Values estimated by a neural network for known or invented materials (not calculations)

PdCoBiO$_6$ [P$\bar{3}$1c, no. 163], neutral O monovacancy (VO), oxygen-rich environment / ML-r2SCAN / ΔE$_f$: 1.36 eV
Y$_6$Cu$_8$Ge$_4$IrW$_2$ [P$\bar{6}$, no. 174], neutral Y monovacancy (VY), yttrium-rich environment / ML-r2SCAN / ΔE$_f$: 3.61 eV
SbB$_7$O$_{12}$ [P1, no. 1], neutral O monovacancy (VO), oxygen-rich environment / ML-r2SCAN+rVV10 / ΔE$_f$: 5.24 eV
titanium trisulfide (TiS$_3$) [Cmcm, no. 63], neutral S monovacancy (VS), sulfur-rich environment / ML-r2SCAN+rVV10 / ΔE$_f$: 0.44 eV
GdScO3 [Pnma], neutral Gd vacancy, Gd-rich / ML-r2SCAN / ΔE$_f$: 13.14 eV
GaBe$_2$CuS$_4$ [I$\bar{4}$2m, no. 121], neutral Cu monovacancy (VCu), copper-rich environment / ML-r2SCAN / ΔE$_f$: 0.98 eV
Pd$_2$Co$_9$Zn$_6$La [P4/mmm, no. 123], neutral La monovacancy (VLa), lanthanum-rich environment / ML-r2SCAN / ΔE$_f$: 3.21 eV
Al$_{11}$RuLa [C2/m, no. 12], neutral La monovacancy (VLa), lanthanum-rich environment / ML-r2SCAN / ΔE$_f$: 3.23 eV
InBeGeN$_3$ [Cc, no. 9], neutral N monovacancy (VN), nitrogen-rich environment / ML-r2SCAN / ΔE$_f$: 2.24 eV
Ta$_2$Re$_4$LiTl$_3$Se$_8$ [P$\bar{1}$, no. 2], neutral Se monovacancy (VSe), selenium-rich environment / ML-r2SCANh / ΔE$_f$: 3.03 eV
lutetium niobate (LuNbO$_4$) [I4$_1$/amd, no. 141], neutral Nb monovacancy (VNb), niobium-rich environment / ML-r2SCAN / ΔE$_f$: 14.68 eV
Ni$_2$AgBO$_4$ [I$\bar{4}$2m, no. 121], neutral O monovacancy (VO), oxygen-rich environment / ML-r2SCAN+rVV10 / ΔE$_f$: 3.58 eV